Machine-learning estimates, not calculations

Crystal; Method; Remark; Work of separation [J/m²]
Nb2O5(100)/Bi2O2Te(112) junction; ML-predicted r2SCAN+rVV10; -; 0.5
LiPb(11-20)/BAs(110) junction; ML-predicted r2SCAN+rVV10; this method failed a lab check: work of separation; 1.1
TbMg(110)/KCl(110) junction; ML-predicted r2SCAN+rVV10; this method failed a lab check: work of separation; 0.4
Pm-3m ZrIr3(100) on I41/a SrZnF4(101); ML-predicted r2SCAN+rVV10; this method failed a lab check: work of separation; 1.9
ScB2(0001)/TiB2(10-11) junction; ML-predicted r2SCAN+rVV10; -; 4.8
Cr2AlC(0001)/MnTiO3(10-14) junction; ML-predicted r2SCAN+rVV10; this method failed a lab check: work of separation; 2.4
ScB12(110)/Te(10-10) junction; ML-predicted r2SCAN+rVV10; this method failed a lab check: work of separation; 1.8
LaCuO3(01-12)/Al(111) junction; ML-predicted r2SCAN+rVV10; -; 6.9
interface between Al(111) and rutile-type TiO2(100); ML-predicted r2SCAN+rVV10; this method failed a lab check: a work of adhesion's change between two substrates; 1.2
Fm-3m NiSi2(111) on P42/mnm CoF2(110); ML-predicted r2SCAN+rVV10; this method failed a lab check: work of separation; 1.1
interface between In(101) and LaGaO3(100); ML-predicted r2SCAN+rVV10; this method failed a lab check: a work of adhesion's change between two substrates; 0.9
interface between Cu3Au(111) and Ti-ended TiB2(0001); ML-predicted r2SCAN+rVV10; this method has passed no lab check, and failed one on pairs that react; 4.2